# Learned estimates of DFT results for possibly hypothetical materials (not first-principles results)

| Crystal | Symmetry | Theory | ΔE$_{f}$ [eV/atom] |
|---|---|---|---|
| MgPt$_{2}$Sn$_{2}$ | C2/m | ML-r2SCAN | -0.6 |
| NdCoOsSi$_{2}$ | I-4m2 | ML-r2SCAN | -0.7 |